# Properties predicted by machine learning for known or invented materials (not simulated directly)

We ran ML-r2SCAN on La<sub>3</sub>MgZn [Cmcm] and found that its ΔE<sub>f</sub> is -0.17 eV per atom.
We ran ML-r2SCAN on Al<sub>16</sub>CrGe<sub>15</sub>O<sub>56</sub> [R-3m] and found that its ΔE<sub>f</sub> is -2.49 eV per atom.
When Mg<sub>2</sub>Sc<sub>3</sub> [P4/mmm] is calculated with ML-r2SCAN, the ΔE<sub>f</sub> is -0.03 eV per atom.
When GaC<sub>3</sub>H<sub>7</sub>S<sub>2</sub> [P-1] is calculated with ML-r²SCAN+rVV10, the ΔE<sub>f</sub> is -0.24 eV per atom.